Crystal; Space group; Case; Theory; Remark; Result
orthorhombic GeS(100) with a trigonal Sm2O2S(01-11) overlayer, fit 2; -; -; ML-r2SCAN+rVV10; this method failed a lab check; work of separation 0.55 J m⁻²
amorphous Sb13Ge7Te80; -; -; ML-r2SCAN+rVV10; a learned potential made the glass; formation energy E_f 0.07 eV atom⁻¹
Li4Ta3NbO12; R3; Li on Nb's site; ML-hybrid DFT (HSE06); further charges may be stable; transition level ε(+/0) measured from the VBM 1.66 eV
Cmc21 K2S3(110) on Pm-3m CsPbBr3(100); -; -; ML-r2SCAN+rVV10 with HSE06 band edges; -; valence band offset ΔEv (positive if lower in CsPbBr3) -0.30 eV
Si(110) contacted by Co2Si, with Ga segregated at the interface; -; -; ML-DFT (r2SCAN); -; γ_int 0.61 J m⁻²
lithium copper oxide LiCuO; I4/mmm; H_i; ML-r2SCAN with HSE06 band edges; further charges may be stable; transition level ε(+/0) measured from the VBM 0.51 eV
Sc9ZnNi2; Imm2; -; ML-r2SCAN, quasi-harmonic to first order; -; average linear CTE at 300 K (r2SCAN) 11.0 ppm/K
amorphous La2O3–TiO2–Y2O3–MgO (57 mol% La2O3, 21.5 mol% TiO2, 8.3 mol% Y2O3, 13.2 mol% MgO); -; -; ML-DFT (r2SCAN); a learned potential made the glass; εs 24.4